Learned estimates of DFT results for materials that may not exist:

Formula; Symmetry; Theory; Least unscreened plasma energy over polarisations [eV]
tetragonal Ba₂CuPt₃Sb₄; P4̄m2; ML-r²SCAN; 2.86